Estimated by a model fitted to DFT

* rutile titania (space group P4₂/mnm, #136), Cl-Zn pair (Cl_O–Zn_Ti): ML-estimated DFT-HSE06 pairing energy (isolated defects minus complex) for neutral defects 3.33 eV
* orthorhombic disilicon dinitride oxide (Si₂N₂O) (space group Cmc2₁, #36), Al-W pair (Al_Si–W_Si): surrogate DFT-HSE06 pairing energy (isolated defects minus complex) for neutral defects 3.02 eV
* alpha-aluminium oxide (space group R3̄c, #167), Ge-Sn pair (Ge_Al–Sn_Al): surrogate DFT-HSE06 pairing energy (isolated defects minus complex) for neutral defects 1.45 eV
* InGaZnO4 (space group P2/m), Be on Zn's site next to Fe on Zn's site, an ordered alloy: ML-DFT-HSE06 pairing energy (isolated defects minus complex) for Be_Zn⁰ + Fe_Zn⁺¹ → (Be_Zn-Fe_Zn)⁺¹ 0.1 eV
* diamond-cubic germanium (space group Fd3̄m, #227), Ta-vacancy pair (Ta_Ge–V_Ge): surrogate DFT-HSE06 pairing energy (isolated defects minus complex) for Ta_Ge⁺¹ + V_Ge⁻² → (Ta_Ge-V_Ge)⁻¹ 1.55 eV
* baddeleyite-type hafnium dioxide, Be-Ca pair (Be_Hf–Ca_Hf): surrogate DFT-HSE06 pairing energy (isolated defects minus complex) for neutral defects 1.64 eV
* 4H-carborundum, Cu-P pair (Cu_C–P_C): ML-predicted DFT-HSE06 pairing energy (isolated defects minus complex) for neutral defects 2.39 eV
* tetragonal germanium oxide, Ti-C pair (Ti_Ge–Cᵢ): estimated DFT-HSE06 pairing energy (isolated defects minus complex) for Ti_Ge⁰ + Cᵢ⁰ → (Ti_Ge-Cᵢ)⁰ 0.46 eV
* elemental silicon-I, Co-Ni pair (Coᵢ–Niᵢ): surrogate DFT-HSE06 pairing energy (isolated defects minus complex) for Fermi energy at the conduction band edge 0.18 eV
* bixbyite indium sesquioxide (space group Ia3̄, #206), Ba-K pair (Ba_In–K_In): ML-predicted DFT-HSE06 pairing energy (isolated defects minus complex) for Fermi energy at the conduction band edge -0.46 eV
* α-beryllia, Co-H pair (Coᵢ–Hᵢ): estimated DFT-HSE06 pairing energy (isolated defects minus complex) for Coᵢ⁺¹ + Hᵢ⁰ → (Coᵢ-Hᵢ)⁺¹ 1.71 eV
* zinc-blende gallium(III) arsenide, Li-Ni pair (Liᵢ–Niᵢ): ML-predicted DFT-HSE06 pairing energy (isolated defects minus complex) for neutral defects 0.14 eV
* wurtzite AlN (space group P63mc), vacancy of Al next to interstitial Li: ML-predicted DFT-HSE06 pairing energy (isolated defects minus complex) for V_Al⁻³ + Liᵢ⁺¹ → (V_Al-Liᵢ)⁻² 3.89 eV
* alpha-quartz SiO2 (space group P3221), interstitial Cu next to interstitial Cu: ML-estimated DFT-HSE06 pairing energy (isolated defects minus complex) for Cuᵢ⁻¹ + Cuᵢ⁻¹ → (Cuᵢ-Cuᵢ)⁻² 0.05 eV
* monoclinic ZrO2 (space group P21/c), C on O's site next to interstitial Be: surrogate DFT-HSE06 pairing energy (isolated defects minus complex) for Fermi energy at mid-gap 0.49 eV
* ceria (CeO2) (space group Fm-3m), N on O's site next to Sb on Ce's site: surrogate DFT-HSE06 pairing energy (isolated defects minus complex) for N_O⁺² + Sb_Ce⁺¹ → (N_O-Sb_Ce)⁺³ 0.55 eV